Machine-learning estimates, not calculations

ML-predicted hybrid DFT (HSE06) run on Si2N2O in Cmc21, S on O's site next to interstitial H finished: binding energy Eb for neutral defects (positive = bound) = 0.26 eV
estimated hybrid DFT (HSE06) run on zinc-blende GaAs in F-43m, interstitial F next to interstitial F finished: binding energy Eb for neutral defects (positive = bound) = 1.24 eV
ML-estimated hybrid DFT (HSE06) run on wurtzite ZnO in P63mc, O on Zn's site next to interstitial vanadium (V, which isn't a vacancy) finished: binding energy Eb for (O_Zn-vanadiumᵢ)¹⁺ from O_Zn⁰ + vanadiumᵢ¹⁺ (positive = bound) = 4.21 eV
ML-hybrid DFT (HSE06) run on Ge (germanium), Sn_Ge-Beᵢ associate finished: binding energy Eb for (Sn_Ge-Beᵢ)⁰ from Sn_Ge⁰ + Beᵢ⁰ (positive = bound) = 0.16 eV
surrogate hybrid DFT (HSE06) run on HfZrO4 in Pc, Ge on Zr's site next to Mg on Zr's site, an ordered alloy finished: binding energy Eb for (Ge_Zr-Mg_Zr)⁰ from Ge_Zr⁰ + Mg_Zr⁰ (positive = bound) = 0.89 eV
ML-predicted hybrid DFT (HSE06) run on alpha-alumina in R3̄c, K_Al-N_O associate finished: binding energy Eb for (K_Al-N_O)¹⁺ from K_Al⁰ + N_O¹⁺ (positive = bound) = 3.77 eV
estimated hybrid DFT (HSE06) run on monoclinic zirconia in P2₁/c, Al_Zr-W_Zr associate finished: binding energy Eb for (Al_Zr-W_Zr)²⁻ from Al_Zr¹⁻ + W_Zr¹⁻ (positive = bound) = -0.07 eV
ML-hybrid DFT (HSE06) run on ferroelectric orthorhombic hafnium oxide, Hfᵢ-Oᵢ associate finished: binding energy Eb for neutral defects (positive = bound) = 5.86 eV
ML-estimated hybrid DFT (HSE06) run on hexagonal La2O3 in P-3m1, Na on La's site next to a vacancy of O finished: binding energy Eb for neutral defects (positive = bound) = 6.58 eV
ML-predicted hybrid DFT (HSE06) run on wurtzite GaN in P63mc, Sn on Ga's site next to Ta on Ga's site finished: binding energy Eb for (Sn_Ga-Ta_Ga)²⁺ from Sn_Ga¹⁺ + Ta_Ga¹⁺ (positive = bound) = -0.37 eV
estimated hybrid DFT (HSE06) run on β-silicon nitride in P6₃/m, Ta_Si-Hᵢ associate finished: binding energy Eb for neutral defects (positive = bound) = 3.05 eV
ML-estimated hybrid DFT (HSE06) run on cubic boron arsenide, Va_As-Oᵢ associate finished: binding energy Eb for (Va_As-Oᵢ)⁰ from Va_As⁰ + Oᵢ⁰ (positive = bound) = 2.63 eV
estimated hybrid DFT (HSE06) run on α-quartz SiO2 in P3221, Ga on O's site next to interstitial Na finished: binding energy Eb for (Ga_O-Naᵢ)²⁻ from Ga_O¹⁻ + Naᵢ¹⁻ (positive = bound) = 0.82 eV
estimated hybrid DFT (HSE06) run on hafnon (hafnium silicate), Mg_Si-Cᵢ associate finished: binding energy Eb for (Mg_Si-Cᵢ)²⁻ from Mg_Si²⁻ + Cᵢ⁰ (positive = bound) = 0.71 eV
ML-predicted hybrid DFT (HSE06) run on Si (silicon), H interstitial next to the vanadium interstitial finished: binding energy Eb for neutral defects (positive = bound) = 2.19 eV
estimated hybrid DFT (HSE06) run on 4H-SiC in P63mc, F on C's site next to vanadium (V, which isn't a vacancy) on C's site finished: binding energy Eb for (F_C-vanadium_C)²⁺ from F_C¹⁺ + vanadium_C¹⁺ (positive = bound) = 0.93 eV